non-crystalline niobium titanium tantalum oxide (Nb0.37Ti0.32Ta0.31O2.34)
functional: ML-r2SCAN with HSE06's shift
remark: a learned potential made the glass; this method failed a lab check
RI at 633 nm: 2.216

non-crystalline zirconium bismuth titanium oxide (Zr0.41Bi0.4Ti0.19O1.8)
functional: ML-r2SCAN with HSE06's shift
remark: a learned potential made the glass; this method failed a lab check
RI at 633 nm: 2.326

amorphous Cu79Si21 oxide
functional: ML-r2SCAN with HSE06's shift
remark: a learned potential made the glass; this method failed a lab check
RI at 633 nm: 1.932

amorphous Mo81Si10Ta9 oxide
functional: ML-r2SCAN with HSE06's shift
remark: a learned potential made the glass; this method failed a lab check
RI at 633 nm: 1.933

amorphous Sr72Si28 oxide
functional: ML-r2SCAN with HSE06's shift
remark: a learned potential made the glass; this method failed a lab check
RI at 633 nm: 1.739

non-crystalline zinc aluminum indium oxide (Zn0.65Al0.29In0.06O1.175)
functional: ML-r2SCAN with HSE06's shift
remark: a learned potential made the glass; this method failed a lab check
RI at 633 nm: 1.893

non-crystalline Zr-Al-O (cation ratio Zr:Al = 96:4)
functional: ML-r2SCAN with HSE06's shift
remark: a learned potential made the glass; this method failed a lab check
RI at 633 nm: 2.192

amorphous Fe71Si29 oxide
functional: ML-r2SCAN with HSE06's shift
remark: a learned potential made the glass; this method failed a lab check
RI at 633 nm: 1.876